1L platinum diselenide/vanadium(110) interface
functional: ML-r2SCAN+rVV10 with HSE06 band edges
remark: this method failed a lab check
Schottky barrier to the conduction band: 1.48 eV

Na7VN4 (P42/nmc)
functional: ML-r2SCAN
remark: without LO-TO splitting
top zone-centre optical mode: 804 1/cm

TaCoTe4 (2L)
functional: ML-r2SCAN+rVV10
remark: this method failed a lab check
reversible work of separation per unit interface area: 0.357 J m⁻²

NaO11TaTl4W2 (P2_1/c, #14)
functional: ML-r2SCAN
elastic shear modulus: 17.6 GPa

NdP3O9·3H2O (P-6, #174)
functional: ML-r2SCAN
hole mass: 14.9 m_0

tetragonal TaRu(111) on top of tetragonal Ag2BaGeS4(110)
functional: ML-r2SCAN+rVV10 with HSE06 band edges
remark: this method failed a lab check
Schottky barrier to the conduction band: 0.65 eV

Co3Os/amorphous alumina
functional: ML-r2SCAN
remark: a learned potential made the glass
work of adhesion Wad for rigid separation: 1.72 J m⁻²

interface between Zr3Cu4Si2 and boron phosphide (001)
functional: ML-r2SCAN
interfacial energy σ: 0.91 J m⁻²